Within ML-r2SCAN+SOC, Cs2HfThAg2Se6 (I-42m) is found to have a valence spin splitting coefficient α of 0.140 eV Å. Within ML-r2SCAN+SOC, AgCs5P2 (P6_3/mmc, No. 194) is found to have a valence spin splitting coefficient α of 0.000 eV Å. AgF7Ga2GeTe (P-1, No. 2) was studied in ML-r2SCAN+SOC, where its valence spin splitting coefficient α equals 0.000 eV Å. Cu2LaS2 (C2/c, No. 15) was studied in ML-r2SCAN+SOC, where its valence spin splitting coefficient α equals 0.000 eV Å. C11H10F2O2 (P-1) was studied in ML-r2SCAN+SOC, where its valence spin splitting coefficient α equals 0.000 eV Å. Rb2NaIrCl6 (I4/m) was studied in ML-r2SCAN+SOC, where its valence spin splitting coefficient α equals 0.000 eV Å. Ga10Mg5O30Ru4W (P-1, No. 2) was studied in ML-r2SCAN+SOC, where its valence spin splitting coefficient α equals 0.000 eV Å. Within ML-r2SCAN+SOC, As3BrH6Zn5 (R-3, No. 148) is found to have a valence spin splitting coefficient α of 0.000 eV Å. Within ML-r2SCAN+SOC, Br6Fr2InK (Fm-3m, No. 225) is found to have a valence spin splitting coefficient α of 0.000 eV Å. Cs2HSb (Pnma, No. 62) was studied in ML-r2SCAN+SOC, where its valence spin splitting coefficient α equals 0.000 eV Å. Cs2Ge(IO3)6 (R-3) was studied in ML-r2SCAN+SOC, where its valence spin splitting coefficient α equals 0.000 eV Å. Within ML-r2SCAN+SOC, In3La2Mg3O10Zn2 (Pnnm, No. 58) is found to have a valence spin splitting coefficient α of 0.000 eV Å. Within ML-r2SCAN+SOC, N11Mg11BF2O3S (P-1) is found to have a valence spin splitting coefficient α of 0.000 eV Å. Within ML-r2SCAN+SOC, GeORb2SSe (C2/m, No. 12) is found to have a valence spin splitting coefficient α of 0.000 eV Å. Within ML-r2SCAN+SOC, H18N2OSTe14 (P-1, No. 2) is found to have a valence spin splitting coefficient α of 0.000 eV Å. Within ML-r2SCAN+SOC, Rb3S4V (Pnma, No. 62) is found to have a valence spin splitting coefficient α of 0.000 eV Å.